Compound & Symmetry & System & Method & Enthalpy of solution from the pure element [eV] \\
\hline
platinum (Pt) & P6_3/mmc, No. 194 & dilute solid solution of ruthenium & ML-r2SCAN & -0.12 \\
antimony (Sb) & P4_132, No. 213 & dilute solid solution of silicon & ML-r2SCAN & 0.59 \\